Output of a DFT surrogate for possibly hypothetical materials.

Task: estimate the ML-r2SCAN result for ScZrPd2Sn2 intermetallic (Cmmm, orthorhombic).
Answer: predicted energy band gap 0.00 eV

Q: What does ML-r2SCAN give for the Rh3PdCu6Sc3Y3(010) surface (P1, triclinic)?
A: The surface energy is 1.41 J/m².

Q: What does ML-PBEsol give for ScHfCu intermetallic (P3m1, trigonal)?
A: The shear modulus of elasticity is 42.7 GPa.

Task: estimate the ML-r2SCAN result for a Pb3Ba/a-SiO2 gate stack (remark: a learned potential made the glass; this method failed a lab check).
Answer: effective work function of the metal on the dielectric 3.12 eV

Q: What does ML-r2SCAN give for TiWGaGeB (Pnma)?
A: The bulk modulus is 173 GPa.

Task: estimate the ML-r2SCAN with HSE06's shift result for non-crystalline SiO2-B2O3-Na2O (23 mol% B2O3 and 20.9 mol% Na2O, balance SiO2) (remark: a learned potential made the glass; this method failed a lab check).
Answer: predicted E_g (Tauc) 6.48 eV

Q: What does ML-r2SCAN+rVV10 give for Tl(0001) on a RuSi(110) substrate (remark: this method failed a lab check)?
A: The interfacial cleavage energy is 1.44 J/m².

Task: estimate the ML model of a dielectric-dependent hybrid+SOC result for β-AlIn0.25Ga0.75O3/β-Al1.5Ga0.5O3 on β-Al0.5In0.5GaO3(001) (remark: this method failed a lab check).
Answer: conduction band offset of β-Al1.5Ga0.5O3 with respect to β-AlIn0.25Ga0.75O3 0.63 eV

Task: estimate the ML-r2SCAN with HSE06 band edges result for a VB/ZnO(000-1) stack (remark: this method failed a lab check).
Answer: n-type SBH -0.14 eV

Q: What does an ML model of a dielectric-dependent hybrid+SOC give for the SrSnO3/KTaO3 heterojunction, strained to AgNbO3 (001) (remark: this method failed a lab check)?
A: The valence band offset of SrSnO3 with respect to KTaO3 is -0.40 eV.

Q: What does ML-r2SCAN+rVV10 give for R-3m PdCoO2(01-12) on P63/mmc Mg(0001) (remark: this method failed a lab check)?
A: The work of separation (WoS) is 2.52 J/m².

Q: What does ML-r2SCAN+rVV10 give for P42/mnm MoO2(100) on P63/m Nb3Te4(10-10), fit 2 (remark: this method failed a lab check)?
A: The work of separation (WoS) is 1.31 J/m².

Task: estimate the ML-r2SCAN result for a neutral tungsten vacancy (Vac_W) in VWCu2 intermetallic (P21/m, monoclinic) (at the W-rich extreme).
Answer: formation energy E_f 2.55 eV

Q: What does ML-r2SCAN give for FrPaGeO5 (C2/c)?
A: The hole eff. mass is 2.34 m_0.

Task: estimate the ML-r2SCAN+rVV10 with HSE06 band edges result for the tetragonal ZrO2(100)/CeO2(110) heterojunction.
Answer: valence band offset of ZrO2 with respect to CeO2 0.07 eV

Task: estimate the ML-r2SCAN result for NiNbLaFeO6 (P21, monoclinic).
Answer: ΔH_f -2.55 eV per atom

Q: What does ML-r2SCAN give for TaRuTi intermetallic (P4bm, tetragonal) (remark: without LO-TO splitting)?
A: The highest Γ-point phonon frequency is 293 cm-1.

Q: What does ML-r2SCAN give for GaSeI (R3m, rhombohedral) (remark: without LO-TO splitting)?
A: The highest Γ-point phonon frequency is 274 cm-1.

Task: estimate the ML-r2SCAN result for a MgPd/a-Al2O3 gate stack (remark: a learned potential made the glass).
Answer: W_sep (unrelaxed) 1.63 J/m²

Q: What does ML-r2SCAN+U give for Sr2FeAlO6 (P4/mmm)?
A: The plasma energy ħω_p is 2.52 eV.

Q: What does ML-r2SCAN give for a neutral strontium vacancy (VSr) in Ni2SrGeAs (I4mm, tetragonal) (at the Sr-rich extreme)?
A: The formation energy E_f is 3.43 eV.

Task: estimate the ML-r2SCAN+rVV10 result for yttrium silver bromide (YAgBr4) (C2/m, monoclinic).
Answer: CBM effective mass 0.92 m_0

Task: estimate the ML-r2SCAN+rVV10 result for zirconium titanium tungsten sulfide (ZrTiWS7) (Pm, monoclinic).
Answer: ΔH_f -1.22 eV per atom

Task: estimate the ML-r2SCAN+rVV10 result for non-crystalline Al13H30Si57 (ρ = 1.956 g/cm³) (remark: a learned potential made the glass).
Answer: Young's modulus E 71 GPa

Q: What does ML-r2SCAN+rVV10 give for ZrTe(10-10)/HfB2(10-11) (remark: this method failed a lab check)?
A: The work of separation (WoS) is 1.11 J/m².

Q: What does ML-HSE06+SOC give for the In0.4375Al0.4375Ga0.125As/Zn0.9375Mg0.0625S0.1875Se0.8125 heterojunction, strained to InP (001) (remark: this method failed a lab check)?
A: The conduction band offset of Zn0.9375Mg0.0625S0.1875Se0.8125 with respect to In0.4375Al0.4375Ga0.125As is 0.12 eV.

Q: What does ML-r2SCAN+rVV10 give for non-crystalline Hf0.6Si0.4O2 (remark: a learned potential made the glass)?
A: The dens. is 6.41 g/cm3.

Q: What does ML-r2SCAN give for sodium nickel oxide (Na5Ni3O8) (R-3m, rhombohedral)?
A: The predicted energy band gap is 0.10 eV.

Task: estimate the ML-r2SCAN result for nickel platinum germanide (Ni3PtGe6) (R-3m, rhombohedral) (remark: without LO-TO splitting).
Answer: highest Γ-point phonon frequency 260 cm-1

Q: What does ML-r2SCAN+rVV10 give for a neutral S vacancy in Mn5CuS8 (C2) (S-rich)?
A: The formation energy E_f is 1.58 eV.

Q: What does ML-r2SCAN and HSE06 give for copper(II) tantalate (C2/m, monoclinic)?
A: The ε_∞ is 4.32.

Task: estimate the ML-r2SCAN result for the (110) surface of K6TaNb5O18 (Pmm2).
Answer: ionization energy 6.28 eV